Machine-learning estimates, not calculations

The +1 state of interstitial Co in HfO2 (polar orthorhombic) was studied in ML-r2SCAN, where its migration barrier equals 1.91 eV.
Within ML-r2SCAN, the interstitial Br atom with charge -1 in zircon, ZrSiO4 is found to have a long-range migration barrier of 0.14 eV.
The F_Mo-V_Mo pair in Mo [Im-3m] (bcc) was studied in ML-predicted r2SCAN, where its migration energy equals 1.24 eV.
The interstitial Re atom with charge +1 in InGaZnO4 (ordered crystalline) was studied in ML-r2SCAN, where its long-range migration barrier equals 1.31 eV.
Within surrogate r2SCAN, the Sc_Si–V_Si complex in the -1 charge state in SiC (4H) is found to have a rate-limiting migration barrier of 4.34 eV.
Migration of interstitial Mn in Cu2O [Pn-3m] (cuprite, charge +2) was studied in ML-predicted r2SCAN, where its energy barrier for diffusion (excluding formation) equals 0.44 eV.
Se(S) diffusing via V(S) in charge state +2 in zinc-blende ZnS was studied in estimated r2SCAN, where its rate-limiting migration barrier equals 1.66 eV.
Within surrogate r2SCAN, Nb hopping via vacancies in GaN [P63mc] (wurtzite, on Ga's site, paired with a vacancy of Ga, charge -2) is found to have a long-range migration barrier of 2.55 eV.
The +1 state of Mn on the C site paired with a C vacancy in C [Fd-3m] (diamond-cubic) was studied in ML-predicted r2SCAN, where its migration energy equals 8.12 eV.
C(i)^+4 in orthorhombic Si2N2O was studied in ML-estimated r2SCAN, where its hopping barrier for long-range diffusion equals 1.78 eV.
Interstitial Cd with charge 0 in Y3Al5O12 (garnet) was studied in surrogate HSE06, where its diffusion barrier equals 0.52 eV.
Within ML-r2SCAN, Hf_i [+2] in bulk 2H-WS2 is found to have a migration barrier of 1.58 eV.
Within surrogate HSE06, the +3 state of Br_i in MgO (rock-salt) is found to have a migration barrier of 2.4 eV.
Within ML-r2SCAN, the -1 state of P(i) in anatase TiO2 is found to have a kinetic barrier to long-range diffusion of 1.43 eV.
Within ML-r2SCAN, Ru on interstitial sites in the +2 charge state in wurtzite BeO is found to have a migration barrier of 2.16 eV.
Re substituting Ge and migrating via a Ge vacancy, q = +1 in germanium was studied in estimated r2SCAN, where its migration barrier equals 1.79 eV.